{"compound": "CsSnClO₆", "space_group": "P6₃22", "method": "ML-r²SCAN", "r2SCAN gap without SOC [eV]": 3.4}
{"compound": "Sr₂CaPdO₆", "space_group": "Fm-3m", "method": "ML-r²SCAN", "interband imaginary permittivity ε″ at 0.5 eV": 12}
{"compound": "Ca₂Au₃GaGe₄", "space_group": "C2/m", "method": "ML-r²SCAN", "SOC-corrected cohesive energy [eV per atom]": 3.7}
{"compound": "Na₂PuMoO₆", "space_group": "P2₁/c", "method": "ML-r²SCAN+U shifted to the HSE06 gap", "ideal solar cell efficiency for a 0.5 μm thick absorber with direct absorption only [%]": 17}
{"compound": "Cs₉Hf₂TeAu₃O₁₀", "space_group": "P-1", "system": "for T = 300 K", "method": "ML-r²SCAN", "percentage contribution of tunneling to thermal conductivity": 35}
{"compound": "NiHfO₃", "space_group": "R3c", "method": "ML-r²SCAN0", "estimated energy gap including spin-orbit interaction [eV]": 5.5}
{"compound": "nickel metaphosphate", "space_group": "P-31m", "method": "ML-r²SCAN+U shifted to the HSE06 gap", "ideal solar cell efficiency for a 0.5 μm thick absorber with direct absorption only [%]": 0}
{"compound": "SrRuGeF", "space_group": "P4/nmm", "method": "ML-r²SCAN", "elastic stiffness C12 [GPa]": 60}